Machine-learning estimates, not calculations

Fe3Si(111) [Fm-3m] on RbSmS2(0001) [R-3m]
functional: ML-estimated r2SCAN+rVV10
remark: this method failed a lab check: work of separation
work of separation: 0.3 J/m²

P63/mmc Zr(0001) on Pnma LaGaO3(100)
functional: ML-estimated r2SCAN+rVV10
remark: this method failed a lab check: work of separation
work of separation: 3.2 J/m²

Fe(110) in contact with MoSi2(001) (molybdenum disilicide type)
functional: ML-estimated r2SCAN+rVV10
remark: this method has passed no lab check, and failed one on pairs that react
work of separation: 4.3 J/m²

TaS3(10-1) [P2_1/m] on Zr2InN(10-10) [P6_3/mmc]
functional: ML-estimated r2SCAN+rVV10
work of separation: 1.5 J/m²